# Learned estimates of DFT results for real and hypothetical materials (not first-principles results)

hexagonal Y₅Zr₁₄Ni₃As₈ (space group No. 193) by ML-r2SCAN+rVV10 -> atomization energy per atom with SOC 5.69 eV per atom
monoclinic Ca₂HfO₄ (space group No. 11) by ML-r²SCAN -> polaron mass for electrons 0.94 m₀
MgZnSe2 (space group P-4m2) by ML-r2SCAN+rVV10 and r2SCAN -> (e_31,f²/ε)_max 0.46 GPa
rhombohedral SrGaPtAu (space group No. 160) by ML-r²SCAN -> DOS at E_F with SOC 0.425 per eV per atom